Approximate values: calculated results with some random noise added.

The approximate DFT-HSE06 pairing energy for neutral pair from neutral constituents (positive if bound) for the P–Fe complex (P_N–Fe_Ga) in α-gallium nitride is about 0.06 eV.
The approximate DFT-r2SCAN prediction for the impurity-vacancy binding energy (positive for attraction) of Au-vacancy-assisted migration of Au-site Cu in fcc gold is about 0.03 eV.
According to approximate DFT-HSE06, the metastable (0/−) CTL below the CBM for the N–B complex (N_B–B_N) in h-boron nitride (P6_3/mmc, no. 194) equals 0.68 eV.
The value we adopt for the approximate DFT-r2SCAN highest TS energy among impurity hops of Si-vacancy-assisted migration of Si-site Ge in fluorite-type cobalt disilicide is about 1.5 eV.
For a system consisting of the interface between Hf2Ga3 and Ge (111) (remark: this method failed its lab check), the approximate r2SCAN with HSE06 band edges n-type Schottky barrier is about 0.7 eV.
In approximate DFT-r2SCAN, the ΔE_seg (bulk Ge → interface) associated with Al substituting for Ge or Si at the interface of Ge grown on Si0.25Ge0.75(001) (0.79 × 10¹⁴ atoms per square centimeter) (remark: the alloy is an ordered stand-in) is -0.03 eV.
